* CaCeScMnSb2O2 in C2/c: ML-DFT-r2SCAN hole effective mass mp* 5.1 m0
* Ga1 Mn1 Nd3 S7(10-13) surface in P6_3mc, from the bulk band edges: ML-DFT-r2SCAN (remark: 4f levels left out) valence band maximum below the vacuum level 5.49 eV